Output of a DFT surrogate for real and hypothetical materials (not calculations)

Compound	Space group	Case	Method	Remark	Result
interface of In0.3125Al0.6875As0.5625P0.4375 with AlGaAs (Al fraction 0.0625), coherently strained to (110)-oriented GaAs	-	-	ML-HSE06 + spin-orbit coupling	this method failed a lab check	VBM of In0.3125Al0.6875As0.5625P0.4375 relative to Al0.0625Ga0.9375As -0.46 eV
Ba6Cu2Ga	Immm, No. 71	-	ML-r2SCAN	-	ħω_p 1.53 eV
fcc palladium	-	dilute Au solute	ML-r2SCAN	-	dissolution energy from the elemental solute -0.13 eV
KPt3In5Ga	P-3m1, No. 164	-	ML-r²SCAN+rVV10	-	estimated band gap E_g 0.00 eV
Cr3Si on top of Cd2SeTe(001)	-	-	ML-r2SCAN	-	interfacial energy per unit area (γ_int) 1.92 J m⁻²
Pnma MoGe2(001) on Ibam Ba2ZnBi2(011)	-	-	ML-r²SCAN+rVV10 with HSE06 band edges	this method failed a lab check	electron barrier height 0.21 eV
Y4Ni3Ir	Pmm2, No. 25	-	ML-r2SCAN	-	bulk resistivity at room temperature 31.8 micro-ohm cm
interface of SiGe (Ge fraction 0.90625) with AlAsP (P fraction 0.875), coherently strained to (001)-oriented InP	-	-	ML-HSE06 + spin-orbit coupling	this method failed a lab check	VBM of Si0.09375Ge0.90625 relative to AlAs0.125P0.875 1.26 eV
RuAuAl2	R-3, No. 148	-	ML-r2SCAN	-	estimated band gap E_g 0.00 eV
Ga2S3	P61	S on Ga's site, in the growth that favours it most	ML-r²SCAN with HSE06 band edges	further charges may be stable	defect formation energy with E_F halfway between the VBM and CBM 1.45 eV
InTa7O19	P-6c2	interstitial C	an ML model of the study of a defect (r²SCAN, against HSE06's band edges)	further charges may be stable	E_f(defect) at E_F = (E_V + E_C)/2 for the most favorable chemical potentials -1.77 eV
Sr2NiRhO5	Cc	-	ML-r²SCAN+U	-	formation enthalpy -2.01 eV/atom
Cmcm InBr(010) on I4/mmm Bi2O2Se(103)	-	-	ML-r²SCAN+rVV10 with HSE06 band edges	-	VBM of InBr relative to Bi2O2Se 1.09 eV
Ni3VO5	P-1, No. 2	-	ML-r²SCAN+U	-	estimated band gap E_g 1.10 eV
YHf2VO8	I-42m	-	ML-r2SCAN	-	modulus of rigidity (G) 47.3 GPa
KAcSiS4	P21, No. 4	at 300 K	ML-r²SCAN+rVV10	-	isotope-pure lattice thermal conductivity (LTC) 0.75 W/(m K)
Hf5Zr5In3Pt3C2	P4/mmm, No. 123	-	ML-r2SCAN	-	modulus of rigidity (G) 76 GPa
Ni2CGa3	P-4m2, No. 115	-	ML-r2SCAN	-	modulus of rigidity (G) 58 GPa
interface of PbHfO3 with LaAl0.5Y0.5O3, coherently strained to (001)-oriented CaZrO3	-	-	an ML model of a dielectric-dependent hybrid + spin-orbit coupling	this method failed a lab check	CBM of LaAl0.5Y0.5O3 relative to PbHfO3 2.81 eV
interface of AlGaAs (Al fraction 0.5625) with Zn0.125Mg0.875S0.875Se0.125, coherently strained to (001)-oriented Si0.25Ge0.75	-	-	ML-HSE06 + spin-orbit coupling	this method failed a lab check	VBM of Al0.5625Ga0.4375As relative to Zn0.125Mg0.875S0.875Se0.125 2.12 eV
Mg2Ge7O16	P-4b2, No. 117	Cu_{i}	an ML model of the study of a defect (r²SCAN, against HSE06's band edges)	further charges may be stable	E_f(defect) at E_F = (E_V + E_C)/2 for the most favorable chemical potentials 0.58 eV
La16Ga40Te3Au21	P4mm, No. 99	-	ML-r2SCAN	-	bulk resistivity at room temperature 61 micro-ohm cm
Fr3SbO3	C2/m, No. 12	-	ML-r2SCAN	-	high-frequency dielectric constant ε_∞ 3.46